README: all listed values are machine-learned estimates of what the stated method would give and should not be cited as calculations or measurements. Some random noise has been added.

At the ML-predicted r²SCAN level, the relaxed separation work for the interface between Sr(111) and Ta-terminated Ta2N(10-11) containing 11.3 atoms of Si per square nanometre (remark: not checked against measurements) is 2.0 J m-2.
Going by ML-predicted HSE06, the binding energy (positive if they attract) (between neutral defects) for the niobium-chlorine pair (Nb_i–Cl_O) in C-type scandium oxide should be -0.6 eV.
Within ML-predicted HSE06, the binding energy (positive if they attract) (between neutral defects) for Bi on O's site next to F on O's site in tetragonal SrTiO3 (I4/mcm) comes to about 1.91 eV.
The table lists the ML-predicted r²SCAN relaxed separation work (lower of the values for leaving the impurity on the film or on the substrate) for an interface holding 5.4e14 atoms/cm² of N between NiAl(110) and VSi-terminated V3Si(001) (remark: not checked against measurements) as 2.4 J m-2.
We consider WSi2(001) covered first with H at 13.8 atoms per nm² and then with K(110) (remark: not checked against measurements), for which the ML-predicted r²SCAN work of adhesion (energy per area to part the interface into relaxed surfaces, leaving the impurity where the energy is lower) is 0.82 J m-2.
For the relaxed separation energy per unit area of Al(111) on SnO2(110) with 10.5 atoms of C per square nanometre where the two meet (remark: not checked against measurements), ML-predicted r²SCAN yields 1.46 J m-2.
In the case of a copper interstitial defect neighboring palladium incorporated on the tungsten sublattice in 2H-WSe<sub>2</sub>, the binding energy (positive if they attract) (between neutral defects) from ML-predicted HSE06 is about 1.46 eV.
The ML-predicted r²SCAN functional places the interfacial segregation energy for the amorphous Al0.6Hf0.4O1.7/SiGe(100) heterointerface hosting P occupying one Si site (remark: an idealized interface; a learned potential made the glass) at about -0.8 eV.
The interstitial trapping energy (energy before capture minus energy after, neutral charge states throughout) obtained with ML-predicted HSE06 for the Ni_i defect attached to a monovacancy with three B substituted in its first shell in silicon-I is 2.5 eV.
System: the Be_Hf–Au_Hf center in hafnium silicate (I4_1/amd, #141); functional: ML-predicted HSE06; binding energy of the complex (energy cost of separating the pair) for neutral pair from neutral constituents: 1.1 eV.
Turning to substitutional S on the Si site placed at the Mo3Ge-on-Si(111) interface (remark: an idealized interface), the ML-predicted r²SCAN interfacial segregation energy (energy at the preferred interface site, taking the semiconductor interior as zero) amounts to about -2.5 eV.
The binding energy (positive if they attract) (between neutral defects) that ML-predicted HSE06 assigns to As on Si's site next to interstitial O in zinc-blende SiGe (F-43m, an ordered alloy) is 0.7 eV.
Method: ML-predicted r2SCAN+rVV10; property: work of separation (relaxed separated slabs minus the joined interface, per unit area, with the impurity on its preferred side); structure: the interface between Sn(100) and Mo5Si3(101) containing H impurities at 6.7e14 cm⁻² (remark: this method has passed no lab check, and failed one on pairs that react); value: about 1.3 J m-2.
